Estimates, from a fitted model

Columns: ML-estimated formation enthalpy [eV/atom]; ML-estimated microhardness [GPa]; ML-estimated melting point [K]
KBrO2F2 | -1.1 0.83 490
Re3P7 | -0.47 15.1 1900
NdIr | -0.61 3.04 1800
Na3Ca2Nb11O31 | -2.9 8.3 1700
H3Ni (#225) | 0.07 4.01 760
Sc(HO)3 | -2.1 3.19 910
Na2CoSnSe4 | -0.75 1.35 950
Na3Eu2Bi3H16 | -0.20 1.50 600